Machine-learning estimates, not calculations

Formula; Method; Remark; Work of separation [J m⁻²]
YH2 (110) deposited on Sr (0001); ML-estimated r²SCAN+rVV10; -; 1.16
HfB2 (0001) deposited on CrBr3 (0001); ML-estimated r²SCAN+rVV10; this method failed a lab check: work of separation; 1.61
MgCu2 (110) deposited on Ba3MgNb2O9 (11-20); ML-estimated r²SCAN+rVV10; this method failed a lab check: work of separation; 1.26
TiGa3 (001) deposited on Cs (100); ML-estimated r²SCAN+rVV10; -; 0.64
ZnTiO3 (10−14) (ilmenite structure)/RuAl (110) interface; ML-estimated r²SCAN+rVV10; this method failed a lab check: a work of adhesion's change between two substrates; 1.69
I41md NbP(101) on P42/mnm MgF2(100); ML-estimated r²SCAN+rVV10; this method failed a lab check: work of separation; 0.39
NbGa3 (101) deposited on Nb3Ge (111); ML-estimated r²SCAN+rVV10; -; 3.86
Tb (10-10) deposited on TiIr3 (100); ML-estimated r²SCAN+rVV10; -; 4.72